Compound, Symmetry, System, Functional, Remark, Result
Mg-terminated KMgF3(001) (cubic perovskite type)/CuPd(110) interface, -, -, ML-r2SCAN+rVV10 with HSE06 band edges, -, electron barrier 4.93 eV
GaAs0.1875P0.8125/In0.5Ga0.5P on Al0.8125Ga0.1875P(001), -, -, ML-HSE06 with spin–orbit coupling, this method failed a lab check, electron barrier from the first layer into the second -0.15 eV
trigonal Ca-Zr-Pt-Mg compound CaZrPt2Mg2, "P-3m1, trigonal", -, ML-r2SCAN, -, energy of formation -0.78 eV per atom
2L-NbPS4, -, -, ML-r2SCAN+rVV10, this method failed a lab check, work of separation 0.257 J/m²
tetragonal La-Y-Ag compound La2Y2Ag (001), "I4/mmm, tetragonal", -, ML-r2SCAN, -, work function 3.04 eV
orthorhombic sodium monophosphide (NaP), "P2_12_12_1, orthorhombic", C_P, ML-HSE06, further charges may be stable, transition level above valence band (0/-1) 0.86 eV
monoclinic SbAsO3, "P2_1/c, monoclinic", "Cl_O, optimal growth conditions for forming the defect", ML-r2SCAN+rVV10 with HSE06 band edges, further charges may be stable, formation energy with Fermi level in mid gap 1.53 eV
monoclinic Zr3Se4S2O18, "P2_1, monoclinic", -, ML-r2SCAN+rVV10, -, predicted band gap 4.32 eV
"In0.375Ga0.625As/Al0.125Ga0.875As heterojunction, pseudomorphic on GaAs(001)", -, -, ML-HSE06 with spin–orbit coupling, this method failed a lab check, hole barrier from the first layer into the second 0.23 eV
amorphous B32N54H5C9 (mass density 2.928 g cm⁻³), -, -, ML-r2SCAN+rVV10, a learned potential made the glass, Young's modulus 416 GPa
cubic sodium magnesium gallium oxide NaMg6GaO8, "Fm-3m, cubic", "Na_Ga + Ga_Na antisite pair, charge: 0", ML-r2SCAN, -, energy to exchange two nearby atoms 1.75 eV
amorphous Si91La9 oxide, -, -, ML-r2SCAN, a learned potential made the glass, formation energy -2.99 eV/atom
CaCo6CuSn3Ge2, P4mm, (106) surface, ML-r2SCAN, -, work function 4.22 eV
Bi solute in Cu at 400 K, -, -, ML-r2SCAN, -, free energy of segregation to grain boundaries -1.05 eV
HfFe4As2, P42/mnm, (100) surface, ML-r2SCAN+rVV10, -, work function 4.33 eV
monoclinic Cd(PO3)2·2H2O, "P2_1/c, monoclinic", -, ML-r2SCAN and r2SCAN+rVV10, -, static permittivity 5.93